# Neural-network predictions for possibly hypothetical materials

FrBaInF$_{6}$ in Imma by ML-HSE06 → estimated band gap 6.7 eV
GdGa3O6 in Cm, Ga and Gd on each other's sites, charge: 0 by ML-r2SCAN → energy to exchange two nearby atoms 1.9 eV
BaCu$_{2}$Se$_{6}$ in Pca2$_{1}$, (010) surface, from the bulk band edges by ML-r2SCAN → ionization potential 4.9 eV
Sc$_{2}$Ag$_{5}$B$_{3}$Se$_{10}$ in P$\bar{1}$ by ML-HSE06 → estimated band gap 1.9 eV
a-Nb$_{0.7}$Al$_{0.3}$O$_{2.2}$/InAs heterojunction by ML-r2SCAN with hybrid band edges (remark: a learned potential made the glass; this method failed a lab check) → electron barrier 2.3 eV
Na4N2O6 in C2/m by ML-r2SCAN → electron effective mass 5 m_e
a-La$_{0.8}$Hf$_{0.2}$O$_{1.37}$N$_{0.15}$/GaN heterojunction by ML-r2SCAN with hybrid band edges (remark: a learned potential made the glass; this method failed a lab check) → electron barrier 1.5 eV
a-Sc$_{2}$Mg$_{2}$O$_{5}$/Ge heterojunction by ML-r2SCAN with hybrid band edges (remark: a learned potential made the glass; this method failed a lab check) → electron barrier 2.7 eV
In$_{0.125}$Ga$_{0.875}$Sb/GaSb heterostructure (substrate: Al$_{0.5}$Ga$_{0.5}$Sb(001)) by ML-HSE06+SOC (remark: this method failed a lab check) → electron barrier from the first layer into the second 0.1 eV
Ba2NiF8 in Cm by ML-r2SCAN (remark: without LO-TO splitting) → highest zone-center phonon 641 cm-1
Na2SnSe3 in Cc, temperature: 300 by ML-r2SCAN+rVV10 → mean lattice thermal conductivity with one isotope of each element at 300 K by the Boltzmann equation in r2SCAN 0.5 W/(m K)
Sr$_{3}$CaCd$_{2}$O$_{6}$ in Cc, (13$\bar{3}$) surface, from the bulk band edges by ML-r2SCAN → ionization potential 4.3 eV
Ag$_{2}$MgCe$_{3}$Te$_{8}$ in R$\bar{3}$m by ML-HSE06 → estimated band gap 0.8 eV
YAsSe in Cmmm by ML-r2SCAN → formation energy -1.6 eV/atom
Sr3Li8Si4PbS16 in I-42m by ML-HSE06 → estimated band gap 3.6 eV
HfO$_{2}$ in Pa$\bar{3}$, (111) surface by ML-r2SCAN → ionization potential 7.2 eV
NaBiO$_{3}$(0001) on a Cu$_{2}$ZnSiS$_{4}$(010) substrate, lattice match 2 by ML-r2SCAN+rVV10 with HSE06 band edges → valence offset (film less substrate) -1.9 eV
NaErS$_{2}$(0001) covered by Ba$_{2}$ZnSb$_{2}$(011) by ML-r2SCAN+rVV10 (remark: this method failed a lab check) → work of separation 0.6 J/m²
YInGa$_{2}$O$_{6}$ in Pmc2$_{1}$, (100) surface by ML-r2SCAN → ionization potential 6.2 eV
amorphous Tb0.6Ca0.4O1.11N0.12 on GaN by ML-r2SCAN with hybrid band edges (remark: a learned potential made the glass; this method failed a lab check; 4f levels left out) → electron barrier 1.0 eV
amorphous Hf78Zr22 oxynitride with 53% N by ML-r2SCAN+rVV10 (remark: a learned potential made the glass) → density 9.1 g/cm³
PbTe(110) on a trigonal SiO$_{2}$(10$\bar{1}$0) substrate by ML-r2SCAN+rVV10 with HSE06 band edges → valence offset (film less substrate) 3.7 eV
amorphous (Al$_{2}$O$_{3}$)$_{0.51}$(Y$_{2}$O$_{3}$)$_{0.33}$(Ta$_{2}$O$_{5}$)$_{0.16}$ by ML-HSE06 (remark: a learned potential made the glass) → estimated gap with tail states 5.2 eV
La2Au4ZnGe3 in P-4m2, (001) surface by ML-r2SCAN → work function 4.3 eV
In$_{0.3125}$Ga$_{0.6875}$Sb/Al$_{0.0625}$Ga$_{0.9375}$Sb heterostructure (substrate: AlAs$_{0.4375}$Sb$_{0.5625}$(110)) by ML-HSE06+SOC (remark: this method failed a lab check) → hole barrier from the first layer into the second 0.2 eV
R-3m Ba2PCl(0001) on Cmcm Ta3N5(110) by ML-r2SCAN+rVV10 (remark: this method failed a lab check) → work of separation 0.6 J/m²
Sr$_{3}$La$_{6}$Co$_{4}$Tc$_{3}$ in P$\bar{3}$m1, (10$\bar{1}$0) surface by ML-r2SCAN → surface energy 0.6 J/m2
C$_{8}$H$_{22}$MnSi$_{2}$ in P$\bar{1}$ by ML-r2SCAN+rVV10 → shear modulus 5 GPa
Al$_{63}$Ti$_{14}$Ta$_{12}$Ni$_{11}$ glass by ML-r2SCAN (remark: a learned potential made the glass) → formation energy -0.2 eV/atom
SrGa$_{2}$S$_{4}$ in Fddd, S vacancy defect (VS) by ML-DD-RSH-CAM (remark: further charges may be stable) → transition level above valence band (0/-1) 3.8 eV
amorphous Bi40Ta24Co20Nb16 oxide by ML-r2SCAN with HSE06's shift (remark: a learned potential made the glass; this method failed a lab check) → estimated Tauc gap 3.8 eV
KRb2Y2I9 in R-3c by ML-HSE06 → electronic permittivity 3.4